A fitted model's guesses for known or invented materials (not simulated directly)

amorphous HfO2 with a Ba3Pt overlayer
functional: ML-r2SCAN meta-GGA
remark: a learned potential made the glass; this method failed a lab check
effective work function: 3.24 eV

V on O-terminated diamond(111)
functional: ML-r2SCAN meta-GGA
interface energy: -6.23 J/m²